Machine-learning estimates, not calculations

{"compound": "P63/mmc MoTe2(0001) on R-3m AgScO2(11-20)", "method": "ML-r²SCAN+rVV10", "ideal work of separation (W_sep) [J/m^2]": 0.43}
{"compound": "F-43m SiC(111)B on P63mc GaN(0001)A", "method": "ML-r²SCAN+rVV10", "ideal work of separation (W_sep) [J/m^2]": 6.43}